Note: every value here is a machine-learned estimate of the named method's result; none was calculated or measured. Some random noise has been added.

For the solute segregation energy (energy with the dopant at its preferred interface site less that with it in the semiconductor) for P substituting for Si at the interface of Ta on SiGe(110) (remark: an idealized interface), the ML-predicted r2SCAN value is about -1.12 eV.
The ML-predicted HSE06 defect binding energy (pair and separate parts all uncharged, positive means bound) for the first-neighbour pair formed by N on the Se sublattice and substitutional Si on the Se site in monolayer WSe2 is 0.94 eV.
We report the ML-predicted HSE06 pair dissociation energy (energy needed to split the neutral pair into isolated neutral defects) for the Sr-on-Si substitution as a nearest neighbour of F substituting for Si in SiGe, ordered as zinc blende (the real alloy is random) as 2.5 eV.
Entry for an extra H atom between lattice sites at the interface that Ge(111) forms with PdGe (remark: an idealized interface): ML-predicted r2SCAN segregation energy (best interface site versus semiconductor bulk, negative values favour pile-up) = -1.1 eV.
ML-predicted HSE06 predicts the binding energy (separated minus paired, all defects neutral) for Ag at a site normally held by Cd next to an interstitial Hf atom in CdTe to be 2.29 eV.
ML-predicted HSE06 | the 1NN complex of one Ba atom in place of a host Sn atom with the H-on-O substitution in rutile SnO2 | binding energy (energy released when two neutral defects form a neutral pair) | 2.0 eV
ML-predicted HSE06 predicts the total complex binding energy (summed formation energies of the neutral constituents minus that of the neutral cluster) for a vacancy decorated with two P and two B on adjacent substitutional sites in Si to be about 4.9 eV.
Method: ML-predicted r2SCAN; property: relaxed film-substrate work of separation; structure: the interface between RuAl(110) and orthorhombic perovskite-type YAlO3(100) containing Mn at 5.3 atoms per nm² (remark: not checked against measurements); value: 1.5 J/m2.
ML-predicted r2SCAN puts the segregation energy per dopant atom for C occupying one Ge site sitting between the Sc (hcp) film and the Ge(110) surface (remark: an idealized interface) at -1.53 eV.
For an interstitial Pd atom at the interface that SiGe(110) forms with TaB (remark: an idealized interface), the solute segregation energy (energy with the dopant at its preferred interface site less that with it in the semiconductor) at the ML-predicted r2SCAN level of theory is -1.2 eV.
